Task: estimate the ML-r2SCAN meta-GGA result for orthorhombic Al3Sc10PN12 (Pbca).
Answer: average linear thermal expansivity at T = 300 K 7.7 10⁻⁶/K

Task: estimate the ML-r2SCAN meta-GGA result for Sr2AlB3O8 (I4cm).
Answer: average linear thermal expansivity at T = 300 K 8.2 10⁻⁶/K